{"compound": "interface of Ca0.5Ba0.5SnO3 with CaSn0.25Zr0.75O3, (001) orientation, at the in-plane lattice constant of SrTiO3", "method": "an ML model of a dielectric-dependent hybrid + spin-orbit coupling", "remark": "this method failed a lab check", "VBM of Ba0.5Ca0.5SnO3 relative to CaZr0.75Sn0.25O3 [eV]": -0.26}
{"compound": "interface of BiIn0.5Sc0.5O3 with LaLuF3, (001) orientation, at the in-plane lattice constant of BaZrO3", "method": "an ML model of a dielectric-dependent hybrid + spin-orbit coupling", "remark": "this method failed a lab check", "VBM of BiSc0.5In0.5O3 relative to LaLuF3 [eV]": 0.23}
{"compound": "β-Ga2O3/β-Al0.25Ga1.75O3 on β-AlIn0.5Ga0.5O3(001)", "method": "an ML model of a dielectric-dependent hybrid + spin-orbit coupling", "remark": "this method failed a lab check", "VBM of β-Ga2O3 relative to β-Al0.25Ga1.75O3 [eV]": -0.01}
{"compound": "β-Ga2O3/β-Al1.5Ga0.5O3 on β-Al0.25Ga1.75O3(−201)", "method": "an ML model of a dielectric-dependent hybrid + spin-orbit coupling", "remark": "this method failed a lab check", "VBM of β-Ga2O3 relative to β-Al1.5Ga0.5O3 [eV]": 0.37}
{"compound": "Sr0.5Pb0.5Zr0.25Ti0.75O3/KNbO3 on AgTaO3(001)", "method": "an ML model of a dielectric-dependent hybrid + spin-orbit coupling", "remark": "this method failed a lab check", "VBM of Sr0.5Pb0.5Zr0.25Ti0.75O3 relative to KNbO3 [eV]": 0.99}
{"compound": "interface of BaTi0.25Hf0.75O3 with SrHfO3, (001) orientation, at the in-plane lattice constant of BiInO3", "method": "an ML model of a dielectric-dependent hybrid + spin-orbit coupling", "remark": "this method failed a lab check", "VBM of BaHf0.75Ti0.25O3 relative to SrHfO3 [eV]": 0.31}
{"compound": "interface of β-Ga1.25Al0.75O3 with β-Al0.5In0.25Ga1.25O3, (−201) orientation, at the in-plane lattice constant of β-Ga2O3", "method": "an ML model of a dielectric-dependent hybrid + spin-orbit coupling", "remark": "this method failed a lab check", "VBM of β-Al0.75Ga1.25O3 relative to β-Al0.5In0.25Ga1.25O3 [eV]": -0.26}
{"compound": "interface of BiGaO3 with NaSbO3, (001) orientation, at the in-plane lattice constant of Na0.5Ag0.5SbO3", "method": "an ML model of a dielectric-dependent hybrid + spin-orbit coupling", "remark": "this method failed a lab check", "VBM of BiGaO3 relative to NaSbO3 [eV]": 1.75}
{"compound": "interface of K0.5Ag0.5Ta0.5Nb0.5O3 with KNbO3, (001) orientation, at the in-plane lattice constant of LaScO3", "method": "an ML model of a dielectric-dependent hybrid + spin-orbit coupling", "remark": "this method failed a lab check", "VBM of K0.5Ag0.5Ta0.5Nb0.5O3 relative to KNbO3 [eV]": 0.08}
{"compound": "interface of Sr0.5Ba0.5TiO3 with NaTaO3, (001) orientation, at the in-plane lattice constant of Sr0.5Pb0.5SnO3", "method": "an ML model of a dielectric-dependent hybrid + spin-orbit coupling", "remark": "this method failed a lab check", "VBM of Ba0.5Sr0.5TiO3 relative to NaTaO3 [eV]": 0.37}
{"compound": "interface of LaSc0.25Ga0.75O3 with BiLu0.75Sc0.25O3, (001) orientation, at the in-plane lattice constant of Ba0.5Ca0.5HfO3", "method": "an ML model of a dielectric-dependent hybrid + spin-orbit coupling", "remark": "this method failed a lab check", "VBM of LaGa0.75Sc0.25O3 relative to BiSc0.25Lu0.75O3 [eV]": -0.89}
{"compound": "interface of KSb0.75Ta0.25O3 with NaSbO3, (001) orientation, at the in-plane lattice constant of Y0.5Bi0.5Ga0.25Lu0.75O3", "method": "an ML model of a dielectric-dependent hybrid + spin-orbit coupling", "remark": "this method failed a lab check", "VBM of KTa0.25Sb0.75O3 relative to NaSbO3 [eV]": 0.15}
{"compound": "interface of Pb0.5Sr0.5SnO3 with BaSn0.5Hf0.5O3, (001) orientation, at the in-plane lattice constant of Sr0.5Pb0.5Zr0.5Sn0.5O3", "method": "an ML model of a dielectric-dependent hybrid + spin-orbit coupling", "remark": "this method failed a lab check", "VBM of Sr0.5Pb0.5SnO3 relative to BaHf0.5Sn0.5O3 [eV]": 0.84}
{"compound": "interface of Ca0.5Pb0.5Zr0.75Hf0.25O3 with CaSnO3, (001) orientation, at the in-plane lattice constant of SrTiO3", "method": "an ML model of a dielectric-dependent hybrid + spin-orbit coupling", "remark": "this method failed a lab check", "VBM of Ca0.5Pb0.5Zr0.75Hf0.25O3 relative to CaSnO3 [eV]": 1.94}
{"compound": "SrSnO3/SrZr0.75Sn0.25O3 on KTaO3(001)", "method": "an ML model of a dielectric-dependent hybrid + spin-orbit coupling", "remark": "this method failed a lab check", "VBM of SrSnO3 relative to SrZr0.75Sn0.25O3 [eV]": -0.14}
{"compound": "interface of KNbO3 with K0.5Na0.5Ta0.25Nb0.75O3, (001) orientation, at the in-plane lattice constant of KTaO3", "method": "an ML model of a dielectric-dependent hybrid + spin-orbit coupling", "remark": "this method failed a lab check", "VBM of KNbO3 relative to K0.5Na0.5Ta0.25Nb0.75O3 [eV]": 0.02}
{"compound": "PbZrO3/NaTaO3 on SrTiO3(001)", "method": "an ML model of a dielectric-dependent hybrid + spin-orbit coupling", "remark": "this method failed a lab check", "VBM of PbZrO3 relative to NaTaO3 [eV]": 1.23}
{"compound": "interface of SrSnO3 with SrTi0.75Hf0.25O3, (001) orientation, at the in-plane lattice constant of SrTiO3", "method": "an ML model of a dielectric-dependent hybrid + spin-orbit coupling", "remark": "this method failed a lab check", "VBM of SrSnO3 relative to SrHf0.25Ti0.75O3 [eV]": -0.77}
{"compound": "interface of PbHfO3 with SrTi0.75Zr0.25O3, (001) orientation, at the in-plane lattice constant of KNbO3", "method": "an ML model of a dielectric-dependent hybrid + spin-orbit coupling", "remark": "this method failed a lab check", "VBM of PbHfO3 relative to SrZr0.25Ti0.75O3 [eV]": 0.74}
{"compound": "interface of AgNbO3 with CaZrO3, (001) orientation, at the in-plane lattice constant of SrSnO3", "method": "an ML model of a dielectric-dependent hybrid + spin-orbit coupling", "remark": "this method failed a lab check", "VBM of AgNbO3 relative to CaZrO3 [eV]": 1.25}
{"compound": "interface of BiGaO3 with YSc0.25Al0.75O3, (001) orientation, at the in-plane lattice constant of SrTiO3", "method": "an ML model of a dielectric-dependent hybrid + spin-orbit coupling", "remark": "this method failed a lab check", "VBM of BiGaO3 relative to YAl0.75Sc0.25O3 [eV]": 1.13}
{"compound": "interface of PbTiO3 with Pb0.5Ba0.5TiO3, (001) orientation, at the in-plane lattice constant of KNbO3", "method": "an ML model of a dielectric-dependent hybrid + spin-orbit coupling", "remark": "this method failed a lab check", "VBM of PbTiO3 relative to Ba0.5Pb0.5TiO3 [eV]": 0.25}
{"compound": "interface of β-AlGaO3 with β-In0.5Al0.5GaO3, (001) orientation, at the in-plane lattice constant of β-Al0.75In0.25GaO3", "method": "an ML model of a dielectric-dependent hybrid + spin-orbit coupling", "remark": "this method failed a lab check", "VBM of β-AlGaO3 relative to β-Al0.5In0.5GaO3 [eV]": -0.35}
{"compound": "interface of Pb0.5Ba0.5TiO3 with SrGeO3, (001) orientation, at the in-plane lattice constant of Ba0.5Pb0.5Hf0.25Sn0.75O3", "method": "an ML model of a dielectric-dependent hybrid + spin-orbit coupling", "remark": "this method failed a lab check", "VBM of Ba0.5Pb0.5TiO3 relative to SrGeO3 [eV]": 0.43}
{"compound": "interface of Sr0.5Ba0.5HfO3 with Bi0.5La0.5GaO3, (001) orientation, at the in-plane lattice constant of KNbO3", "method": "an ML model of a dielectric-dependent hybrid + spin-orbit coupling", "remark": "this method failed a lab check", "VBM of Ba0.5Sr0.5HfO3 relative to La0.5Bi0.5GaO3 [eV]": -1.08}
{"compound": "interface of Sr0.5Pb0.5Zr0.5Hf0.5O3 with SrHfO3, (001) orientation, at the in-plane lattice constant of PbSnO3", "method": "an ML model of a dielectric-dependent hybrid + spin-orbit coupling", "remark": "this method failed a lab check", "VBM of Sr0.5Pb0.5Zr0.5Hf0.5O3 relative to SrHfO3 [eV]": 1.24}
{"compound": "interface of CaZrO3 with PbSnO3, (001) orientation, at the in-plane lattice constant of BaTiO3", "method": "an ML model of a dielectric-dependent hybrid + spin-orbit coupling", "remark": "this method failed a lab check", "VBM of CaZrO3 relative to PbSnO3 [eV]": -0.93}
{"compound": "interface of β-Al1.25In0.25Ga0.5O3 with β-Al0.5In0.25Ga1.25O3, (010) orientation, at the in-plane lattice constant of β-Al1.5In0.5O3", "method": "an ML model of a dielectric-dependent hybrid + spin-orbit coupling", "remark": "this method failed a lab check", "VBM of β-Al1.25In0.25Ga0.5O3 relative to β-Al0.5In0.25Ga1.25O3 [eV]": -0.26}
{"compound": "interface of BaTiO3 with KSb0.5Nb0.5O3, (001) orientation, at the in-plane lattice constant of YScO3", "method": "an ML model of a dielectric-dependent hybrid + spin-orbit coupling", "remark": "this method failed a lab check", "VBM of BaTiO3 relative to KNb0.5Sb0.5O3 [eV]": 0.67}
{"compound": "interface of BaZrO3 with Pb0.5Ca0.5ZrO3, (001) orientation, at the in-plane lattice constant of KTaO3", "method": "an ML model of a dielectric-dependent hybrid + spin-orbit coupling", "remark": "this method failed a lab check", "VBM of BaZrO3 relative to Ca0.5Pb0.5ZrO3 [eV]": -1.51}
{"compound": "interface of Ba0.5Pb0.5Zr0.5Ti0.5O3 with Ca0.5Ba0.5HfO3, (001) orientation, at the in-plane lattice constant of BaSn0.25Ti0.75O3", "method": "an ML model of a dielectric-dependent hybrid + spin-orbit coupling", "remark": "this method failed a lab check", "VBM of Ba0.5Pb0.5Zr0.5Ti0.5O3 relative to Ba0.5Ca0.5HfO3 [eV]": 1.09}
{"compound": "interface of β-Al0.25In0.5Ga1.25O3 with β-Al0.75In0.5Ga0.75O3, (−201) orientation, at the in-plane lattice constant of β-Ga2O3", "method": "an ML model of a dielectric-dependent hybrid + spin-orbit coupling", "remark": "this method failed a lab check", "VBM of β-Al0.25In0.5Ga1.25O3 relative to β-Al0.75In0.5Ga0.75O3 [eV]": 0.08}